Within ML-r2SCAN+rVV10, C14H21AlO4 in P-1 is found to have an energy separation ΔE to the next valence band of 0.079 eV. Within ML-r2SCAN+rVV10, Te15H12N4O in P-1, no. 2 is found to have an energy separation ΔE to the next valence band of 0.062 eV.